- KNbO3/CaTiO3 heterojunction (substrate: NaNbO3(001)): an ML model of a dielectric-dependent hybrid + SOC (remark: this method failed a lab check) conduction band offset (CaTiO3 relative to KNbO3) 0.96 eV